Estimated by a model fitted to DFT

La on Hf's site next to Mo on Hf's site in monoclinic HfO2 [P21/c] was studied in ML-predicted HSE, where its binding energy (positive if they attract) (La_Hf(0) + Mo_Hf(+2) → La_Hf–Mo_Hf(+2)) equals 0.29 eV. Within estimated r²SCAN, interstitial platinum diffusion in zinc-blende BAs (net charge 0) is found to have a migration barrier of 1.13 eV. Within ML-HSE, a tin–lithium defect pair (Sn_Mg–Liᵢ) in rock-salt MgO is found to have a binding energy (positive if they attract) (Fermi level at mid-gap) of -0.85 eV. Within estimated HSE, a chlorine–beryllium defect pair (Cl_N–Beᵢ) in wurtzite AlN [P6₃mc] (remark: shallow levels aren't counted) is found to have a transition level above valence band (+1/0) of 4.79 eV. Mn migration by the interstitial mechanism in SiC [P63mc] (4H, charge +3) was studied in ML-HSE, where its migration barrier equals 2.85 eV. Within estimated r²SCAN, interstitial sodium diffusion in rhombohedral YOF (singly positive) is found to have a migration barrier of 1.89 eV. Oxygen-vacancy-assisted migration of oxygen-site gallium in rutile TiO₂ (singly positive) was studied in surrogate r²SCAN, where its migration barrier equals 2.08 eV. Within estimated HSE, a molybdenum–fluorine defect pair (Mo_Ga–Fᵢ) in beta-Ga₂O₃ is found to have a binding energy (positive if they attract) (between neutral defects) of 2.52 eV. A molybdenum–tantalum defect pair (Mo_Zr–Ta_Si) in zircon (ZrSiO₄) was studied in ML-predicted HSE, where its binding energy (positive if they attract) (Mo_Zr(+2) + Ta_Si(+1) → Mo_Zr–Ta_Si(+3)) equals -0.43 eV. Within surrogate HSE, a niobium–nitrogen defect pair (Nb_La–Nᵢ) in rhombohedral LaAlO₃ is found to have a binding energy (positive if they attract) (Nb_La(+2) + N_i(+2) → Nb_La–N_i(+4)) of 0.12 eV. Within ML-estimated HSE, a lanthanum–cobalt defect pair (La_Cu–Coᵢ) in cuprite (Cu₂O) is found to have a binding energy (positive if they attract) (La_Cu(0) + Co_i(0) → La_Cu–Co_i(0)) of 0.64 eV. A lithium–yttrium defect pair (Li_Zr–Y_Hf) in ordered Hf₀.₅Zr₀.₅O₂ [Pc] (an ordered alloy) was studied in ML-predicted HSE (remark: shallow levels aren't counted), where its transition level above valence band (0/-1) equals 1.12 eV. Silicon-vacancy-assisted migration of silicon-site cadmium in diamond-cubic Si (doubly negative) was studied in surrogate r²SCAN, where its migration barrier equals 1.82 eV. Within ML-estimated HSE, an oxygen–vacancy defect pair (O_Si–Va_Ge) in zinc-blende Si₀.₅Ge₀.₅ (an ordered alloy) is found to have a binding energy (positive if they attract) (Fermi level at mid-gap) of 2.6 eV. Within ML-HSE, a phosphorus–hydrogen defect pair (P_Sr–Hᵢ) in antiferrodistortive SrTiO₃ (remark: shallow levels aren't counted) is found to have a transition level below conduction band (+2/0) of 0.45 eV. A nitrogen–zinc defect pair (N_Se–Zn_W) in 2H-WSe₂ [P6₃/mmc] was studied in ML-predicted HSE, where its binding energy (positive if they attract) (Fermi level at mid-gap) equals -0.26 eV. Interstitial yttrium diffusion in bixbyite Sc₂O₃ (singly positive) was studied in ML-HSE, where its migration barrier equals 1.87 eV. A nitrogen–sodium defect pair (Nᵢ–Naᵢ) in wurtzite GaN was studied in estimated HSE (remark: shallow levels aren't counted), where its transition level above valence band (+1/0) equals 1.81 eV. Within ML-r²SCAN, arsenic-vacancy-assisted migration of arsenic-site tellurium in zinc-blende GaAs (net charge 0) is found to have a migration barrier of 2.79 eV. Within ML-HSE, cadmium-vacancy-assisted migration of cadmium-site tungsten in zinc-blende CdTe (singly negative) is found to have a migration barrier of 1.8 eV. Within ML-predicted r²SCAN, lanthanum-vacancy-assisted migration of lanthanum-site niobium in hexagonal La₂O₃ (singly negative) is found to have a migration barrier of 1.89 eV. Within surrogate HSE, Ge on C's site next to In on C's site in C [Fd-3m] (remark: shallow levels aren't counted) is found to have a transition level above valence band (0/-1) of 3.11 eV. Within surrogate HSE, a tellurium–zinc defect pair (Te_O–Znᵢ) in wurtzite ZnO [P6₃mc] is found to have a binding energy (positive if they attract) (Te_O(0) + Zn_i(+2) → Te_O–Zn_i(+2)) of 0.39 eV. Within ML-predicted r²SCAN, interstitial vanadium diffusion in rutile SnO₂ (doubly positive) is found to have a migration barrier of 0.92 eV.